## ordered In$_{0.25}$Al$_{0.75}$Se (P6$_{3}$mc)
ML-DD-r2SCANH with spin-orbit coupling results
energy by which the lowest direct gap exceeds the band gap with the DD-r2SCANH functional: 0.37 eV

## MgBiInWO6 (P21/m)
ML-DD-r2SCANH with spin-orbit coupling results
energy by which the lowest direct gap exceeds the band gap with the DD-r2SCANH functional: 0.15 eV

## CsRb$_{6}$SrAcF$_{12}$ (R32)
ML-DD-r2SCANH with spin-orbit coupling results
energy by which the lowest direct gap exceeds the band gap with the DD-r2SCANH functional: 0.04 eV

## Zr$_{4}$Al$_{3}$Sn$_{2}$Rh$_{3}$S$_{9}$O$_{10}$ (P6$_{3}$/mmc)
ML-DD-r2SCANH with spin-orbit coupling results
energy by which the lowest direct gap exceeds the band gap with the DD-r2SCANH functional: 0.04 eV

## La$_{2}$Al$_{2}$Te$_{3}$Se$_{3}$ (R3m)
ML-DD-r2SCANH with spin-orbit coupling results
energy by which the lowest direct gap exceeds the band gap with the DD-r2SCANH functional: 0.08 eV

## Li$_{4}$Ca$_{3}$Ge$_{2}$N$_{6}$ (C2/m)
ML-DD-r2SCANH results
energy by which the lowest direct gap exceeds the band gap with the DD-r2SCANH functional: 0.02 eV

## ScSO$_{4}$Cl (P$\bar{1}$)
ML-DD-r2SCANH with spin-orbit coupling results
energy by which the lowest direct gap exceeds the band gap with the DD-r2SCANH functional: 0.04 eV

## DyHgS$_{2}$ (R$\bar{3}$m)
ML-DD-r2SCANH results
remark: 4f levels left out
energy by which the lowest direct gap exceeds the band gap with the DD-r2SCANH functional: 0.60 eV

## CsAsSeS (Pccn)
ML-DD-r2SCANH with spin-orbit coupling results
energy by which the lowest direct gap exceeds the band gap with the DD-r2SCANH functional: 0.03 eV

## K2PbS3 (P-1)
ML-DD-r2SCANH with spin-orbit coupling results
energy by which the lowest direct gap exceeds the band gap with the DD-r2SCANH functional: 0.02 eV

## ordered Hf$_{0.75}$Ti$_{0.25}$O$_{2}$ (P2$_{1}$)
ML-DD-r2SCANH with spin-orbit coupling results
energy by which the lowest direct gap exceeds the band gap with the DD-r2SCANH functional: 0.04 eV

## YF$_{3}$ (yttrium fluoride) (P6$_{3}$22)
ML-DD-r2SCANH results
energy by which the lowest direct gap exceeds the band gap with the DD-r2SCANH functional: 0.02 eV

## Cd$_{2}$GeSiAs$_{4}$ (I$\bar{4}$)
ML-DD-r2SCANH with spin-orbit coupling results
energy by which the lowest direct gap exceeds the band gap with the DD-r2SCANH functional: 0.00 eV

## Cd$_{5}$OSe$_{4}$ (Cmc2$_{1}$)
ML-DD-r2SCANH with spin-orbit coupling results
energy by which the lowest direct gap exceeds the band gap with the DD-r2SCANH functional: 0.00 eV

## LiGaSi$_{3}$C$_{4}$ (Pmn2$_{1}$)
ML-DD-r2SCANH results
energy by which the lowest direct gap exceeds the band gap with the DD-r2SCANH functional: 0.13 eV

## Ba2Sc2Se5 (Pnna)
ML-DD-r2SCANH with spin-orbit coupling results
energy by which the lowest direct gap exceeds the band gap with the DD-r2SCANH functional: 0.02 eV

## TlRhSe3 (Pnma)
ML-DD-r2SCANH with spin-orbit coupling results
energy by which the lowest direct gap exceeds the band gap with the DD-r2SCANH functional: 0.23 eV

## Rb$_{4}$CaO$_{3}$ (R$\bar{3}$m)
ML-DD-r2SCANH results
energy by which the lowest direct gap exceeds the band gap with the DD-r2SCANH functional: 0.11 eV

## Ca$_{3}$Sn$_{2}$GeO$_{9}$ (I4/mcm)
ML-DD-r2SCANH results
energy by which the lowest direct gap exceeds the band gap with the DD-r2SCANH functional: 0.03 eV

## LiSi$_{2}$N$_{3}$ (Cmc2$_{1}$)
ML-DD-r2SCANH results
energy by which the lowest direct gap exceeds the band gap with the DD-r2SCANH functional: 0.35 eV

## CuMg$_{2}$InS$_{4}$ (Pmn2$_{1}$)
ML-DD-r2SCANH with spin-orbit coupling results
energy by which the lowest direct gap exceeds the band gap with the DD-r2SCANH functional: 0.00 eV

## Dy$_{3}$Mg$_{3}$ScZn$_{9}$P$_{12}$ (P6$_{3}$/mmc)
ML-DD-r2SCANH results
remark: 4f levels left out
energy by which the lowest direct gap exceeds the band gap with the DD-r2SCANH functional: 0.48 eV

## RbTaO3 (P4mm)
ML-DD-r2SCANH with spin-orbit coupling results
energy by which the lowest direct gap exceeds the band gap with the DD-r2SCANH functional: 0.92 eV

## C7H10ClN (Pca21)
ML-DD-r2SCANH with spin-orbit coupling results
energy by which the lowest direct gap exceeds the band gap with the DD-r2SCANH functional: 0.03 eV